Estimated by a model fitted to DFT

With ML-estimated r²SCAN+rVV10, we obtain for Fm3̄m lithium antimonide (111) grown on P2₁/m hexaindium heptasulfide (001) a work per unit area to separate the interface into two free surfaces of 0.7 J/m^2.
With ML-estimated r²SCAN+rVV10, we obtain for I4/mmm NbPd₃ (001) grown on Pnma hafnium monosilicide (110) a work per unit area to separate the interface into two free surfaces of 3.7 J/m^2.
Calculations on I4/mcm ditantalum silicide (211) grown on Pm3̄m TbHg (111) with ML-estimated r²SCAN+rVV10 yield a work per unit area to separate the interface into two free surfaces of 2.9 J/m^2.
Calculations on P2₁/c Pd₇Se₂ (101̄) grown on I4/mmm Na₄OI₂ (001) with ML-estimated r²SCAN+rVV10 (remark: this method failed a lab check: work of separation) yield a work per unit area to separate the interface into two free surfaces of 0.5 J/m^2.
With ML-estimated r²SCAN+rVV10, we obtain for C2/m magnesium metavanadate (001) grown on R3̄c aluminum fluoride (011̄2) a work per unit area to separate the interface into two free surfaces of 0.7 J/m^2.
With ML-estimated r²SCAN+rVV10, we obtain for P6₃/mmc ruthenium (101̄0) grown on P4̄m2 AlInP₂ (100) [zincblende (110)] (remark: this method failed a lab check: work of separation) a work per unit area to separate the interface into two free surfaces of 3.2 J/m^2.
With ML-estimated r²SCAN+rVV10, we obtain for R-3m Bi2Se3(0001) on P-3m1 SrZn2P2(0001) a work per unit area to separate the interface into two free surfaces of 0.5 J/m^2.
With ML-estimated r²SCAN+rVV10, we obtain for Fm-3m Co(111) on P-3m1 CaMg2Sb2(0001) (remark: this method failed a lab check: work of separation) a work per unit area to separate the interface into two free surfaces of 1.7 J/m^2.
With ML-estimated r²SCAN+rVV10, we obtain for Fd3̄m gadolinium stannate (110) grown on R3̄m LaSb₅O₁₂ (101̄4) a work per unit area to separate the interface into two free surfaces of 1.3 J/m^2.
With ML-estimated r²SCAN+rVV10, we obtain for Pnma SRO (100) grown on Pm3̄m rubidium auride oxide (110) (remark: this method failed a lab check: work of separation) a work per unit area to separate the interface into two free surfaces of 1.9 J/m^2.
Calculations on Fm-3m CoSi2(111) on P4/mmm MnIr(112) with ML-estimated r²SCAN+rVV10 yield a work per unit area to separate the interface into two free surfaces of 3.9 J/m^2.
Calculations on Imma zinc orthostannate (001) [spinel (100)] grown on I4/mcm rubidium azide (001) with ML-estimated r²SCAN+rVV10 yield a work per unit area to separate the interface into two free surfaces of 0.8 J/m^2.
With ML-estimated r²SCAN+rVV10, we obtain for Imma zinc orthostannate (100) [spinel (110)] grown on Fm3̄m hafnium oxide (110) a work per unit area to separate the interface into two free surfaces of 2.4 J/m^2.
Calculations on P4₂/mnm dititanium nitride (210) grown on P6̄m2 molybdenum phosphide (101̄0) with ML-estimated r²SCAN+rVV10 yield a work per unit area to separate the interface into two free surfaces of 3.7 J/m^2.
With ML-estimated r²SCAN+rVV10, we obtain for P4/nmm thorium oxytelluride (001) grown on Fdd2 Sr₃P₄ (100) a work per unit area to separate the interface into two free surfaces of 0.5 J/m^2.
With ML-estimated r²SCAN+rVV10, we obtain for Pmmn Cu₃Al (001) grown on P3̄m1 discandium carbide (011̄1) a work per unit area to separate the interface into two free surfaces of 2.6 J/m^2.
With ML-estimated r²SCAN+rVV10, we obtain for P4₃2₁2 yttrium pyrogermanate (001) grown on P2₁3 RuGe (100) a work per unit area to separate the interface into two free surfaces of 1.1 J/m^2.
Calculations on P3₁21 germanium dioxide (101̄1) grown on Fm3̄m cesium hydride (100) with ML-estimated r²SCAN+rVV10 yield a work per unit area to separate the interface into two free surfaces of 1 J/m^2.
Calculations on I4/mcm dizirconium silicide (211) grown on Cmcm zirconium disilicide (021) with ML-estimated r²SCAN+rVV10 yield a work per unit area to separate the interface into two free surfaces of 3.1 J/m^2.
With ML-estimated r²SCAN+rVV10, we obtain for Pm3̄m Ti₃AlN (100) grown on R3m cesium germanium iodide (112̄0) (remark: this method failed a lab check: work of separation) a work per unit area to separate the interface into two free surfaces of 1.7 J/m^2.
Calculations on Fm3̄m yttrium monoselenide (100) grown on R3̄c alumina (0001) with ML-estimated r²SCAN+rVV10 (remark: this method failed a lab check: work of separation) yield a work per unit area to separate the interface into two free surfaces of 1.4 J/m^2.
With ML-estimated r²SCAN+rVV10, we obtain for P2₁/m Nb₂Se₃ (101̄) grown on P4/nmm zirconium silicon sulfide (001) a work per unit area to separate the interface into two free surfaces of 0.3 J/m^2.
Calculations on Fm3̄m PtIn₂ (110) grown on P6/mmm aluminum diboride (101̄1) with ML-estimated r²SCAN+rVV10 yield a work per unit area to separate the interface into two free surfaces of 1.8 J/m^2.
Calculations on R3̄m KPrO₂ (0001) grown on R3̄m GST124 (0001) with ML-estimated r²SCAN+rVV10 yield a work per unit area to separate the interface into two free surfaces of 0.4 J/m^2.
Calculations on Fm3̄m mercury polonide (100) grown on Cmcm Ca₃VN₃ (100) with ML-estimated r²SCAN+rVV10 (remark: this method failed a lab check: work of separation) yield a work per unit area to separate the interface into two free surfaces of 1 J/m^2.
With ML-estimated r²SCAN+rVV10, we obtain for P-6m2 WC(11-20) on Fm-3m SnTe(111) (remark: this method failed a lab check: work of separation) a work per unit area to separate the interface into two free surfaces of 1.7 J/m^2.
With ML-estimated r²SCAN+rVV10, we obtain for Im-3m Li(100) on Cmcm Gd3NbO7(111) (remark: this method failed a lab check: work of separation) a work per unit area to separate the interface into two free surfaces of 1.7 J/m^2.
With ML-estimated r²SCAN+rVV10, we obtain for P4/mbm yttrium tetraboride (100) grown on R3̄m NaInSe₂ (011̄2) (remark: this method failed a lab check: work of separation) a work per unit area to separate the interface into two free surfaces of 1.8 J/m^2.
Calculations on P63/mmc ZrNi3(10-10) on P63mc ZnO(10-10) with ML-estimated r²SCAN+rVV10 (remark: this method failed a lab check: work of separation) yield a work per unit area to separate the interface into two free surfaces of 2.9 J/m^2.
Calculations on P4/mbm Hf3Si2(110) on Pnma LaGaO3(110) with ML-estimated r²SCAN+rVV10 (remark: this method failed a lab check: work of separation) yield a work per unit area to separate the interface into two free surfaces of 3.2 J/m^2.
Calculations on Fm3̄m Co₂MnSn (111) grown on Fm3̄m yttrium dihydride (111) with ML-estimated r²SCAN+rVV10 yield a work per unit area to separate the interface into two free surfaces of 2.7 J/m^2.
Calculations on Pm3̄m praseodymium hexaboride (111) grown on Pm3̄m ruthenium aluminide (100) with ML-estimated r²SCAN+rVV10 yield a work per unit area to separate the interface into two free surfaces of 4.3 J/m^2.